Values estimated by a neural network for materials that may not exist (not first-principles results)

With ML-r²SCAN, we obtain for Ag2Th2N2TeSe [R3m] a mean lattice thermal conductivity with one isotope of each element at 300 K by the Boltzmann equation in r2SCAN of 1.9 W/(m K). With ML-r²SCAN, we obtain for trigonal CrSi35C36 [#156] (at 300 kelvin) an isotopically pure lattice thermal conductivity of 239 W/(m K). Calculations on monoclinic Pr2Y6Al10AgIrO30 [#14] (at 300 kelvin) with ML-r²SCAN yield an isotopically pure lattice thermal conductivity of 3 W/(m K). Calculations on tetragonal ZnP2N4 [#82] (at 300 kelvin) with ML-r²SCAN yield an isotopically pure lattice thermal conductivity of 36 W/(m K).